Estimates, from a fitted model

For each compound: ML-estimated volume per atom [Å³]; ML-estimated compression modulus [GPa]
Tl2SeI6: 38.1 16.9
Cs4V3AuBr12: 32.4 15.3
AgCO5Te: 13.05 48.7
BaGe4O4: 18.50 43.5
Cr2H8N2S7: 14.71 16.5
W13Zr: 16.24 298
In6Pb5Se14: 27.0 40.5
P2SbSe6Tl: 26.7 23.5
Ba3Nb0.75MoAs0.25O8.5: 15.65 65
AsI3Sr3: 39.1 25.4
FePH4ClO3: 11.56 29.8
CaHF (calcium fluoride hydride): 13.22 62
MgGeH24C6S12N6: 13.21 11.2
AlB2EuO6: 9.65 161
BaO6Ta2: 13.71 133
I3NO2S: 27.9 10.1
LaCr0.61Mg0.39O3: 11.85 153
As6Ba5In2: 31.9 39.5
AgCrSe4Si: 22.4 46.3
BaMnO8Rb2V2: 15.80 58
PtSSn: 19.06 144
Ba3Gd4O9: 17.41 104
Rh2Si2Ta: 14.08 229
Al3Ru: 15.44 130
Hf3Ni5C2: 12.44 196
Co2ErFe: 14.77 128
Ba2HoO12ReV4: 12.01 144
ScTeH6C2Br3: 17.43 11.6
CeH6Au3C6N6O3: 14.43 18.3
TaCu2: 13.64 180
As2MgO6Re: 13.14 62
La3O7RbSi: 15.95 99